Estimates for ideal, clean interfaces

ML-predicted r2SCAN+rVV10 gives SrMg(110) [Pm$\bar{3}$m] covered by YGe$_3$(010) [Cmcm] an interface separation energy of 2.13 J m⁻². ML-predicted r2SCAN+rVV10 predicts that I4/mcm Hf2Si(001) on I4/m Ta4N5(001) has an interface separation energy of 3.98 J m⁻². ML-predicted r2SCAN+rVV10 gives GeTe(11$\bar{2}$0) [R3m] covered by CaCrO$_4$(101) [I4$_1$/amd] an interface separation energy of 0.35 J m⁻². ML-predicted r2SCAN+rVV10 gives Sr$_2$Nb$_5$O$_9$(001) [P4/mmm] covered by TiO(201) [C2/m] an interface separation energy of 1.89 J m⁻². ML-predicted r2SCAN+rVV10 gives GaSe(0001) [P$\bar{6}$m2] covered by Cr$_3$Si(100) [Pm$\bar{3}$n] (remark: this method failed a lab check: work of separation) an interface separation energy of 1.31 J m⁻². ML-predicted r2SCAN+rVV10 gives MgAu(100) [Pm$\bar{3}$m] covered by TiSi(210) [Pnma] an interface separation energy of 2.08 J m⁻². ML-predicted r2SCAN+rVV10 predicts that PbSe(100) [Fm$\bar{3}$m] covered by Pt(100) [Fm$\bar{3}$m] (remark: this method failed a lab check: work of separation) has an interface separation energy of 2.12 J m⁻². ML-predicted r2SCAN+rVV10 predicts that Mg(10$\bar{1}$1) [P6$_3$/mmc] covered by Ir$_3$Si$_4$(100) [Pnma] has an interface separation energy of 2.54 J m⁻².